According to ML-HSE06 hybrid DFT, orthorhombic Hf₃InN in Cmcm has a predicted band-gap energy of 0.00 eV.

According to ML-HSE06+D3, tetragonal Ni₄P₂Ta in P4₂/mnm has a predicted band-gap energy of 0.00 eV.

According to ML-PBE0, orthorhombic CaHg₃O₁₂Ti₄ in P2₁2₁2₁ has a predicted band-gap energy of 4.03 eV.

At the ML-G0W0 with spin-orbit coupling level, orthorhombic S₂SeZn₃ in Fdd2 shows a predicted band-gap energy of 3.28 eV.

At the ML-DD-r2SCANH with spin-orbit coupling level, FrInP2S7 in C2 shows a predicted band-gap energy of 3.89 eV.

At the ML-HSE06 hybrid DFT level, triclinic InLa₂O₂Se₂ in P-1 shows a predicted band-gap energy of 2.19 eV.

At the ML-DD-r2SCANH with spin-orbit coupling level, Na2PuSbTe4 in P2/m shows a predicted band-gap energy of 1.24 eV.

At the ML-HSE06 with spin-orbit coupling level, monoclinic In₄S₃Sb₂ in C2/m shows a predicted band-gap energy of 0.13 eV.

According to ML-DD-r2SCANH with spin-orbit coupling, MoAsS2 in P3 has a predicted band-gap energy of 1.28 eV.

According to ML-HSE06 hybrid DFT, trigonal O₆PdTeZn in P-31c has a predicted band-gap energy of 3.24 eV.

At the ML-G0W0 with spin-orbit coupling level, RaSr2(O2)3 in C2/m shows a predicted band-gap energy of 5.46 eV.

According to ML-HSE06 hybrid DFT, tetragonal CsH₁₁Zn₅ in P-42₁m has a predicted band-gap energy of 4.26 eV.

At the ML-HSE06 hybrid DFT level, Nd2MgAlO6 in P21/c (remark: 4f levels left out) shows a predicted band-gap energy of 0.00 eV.

At the ML-HSE06 hybrid DFT level, cubic N₇Np₂Th₂ in Fd-3m shows a predicted band-gap energy of 1.70 eV.

At the ML-evGW0 level, tetragonal Ca₂Sb₆Sn₃Zn in I-42d shows a predicted band-gap energy of 0.72 eV.

According to ML-HSE06 hybrid DFT, trigonal CuIr₁₆O₄₈Sr₇ in P31m has a predicted band-gap energy of 0.63 eV.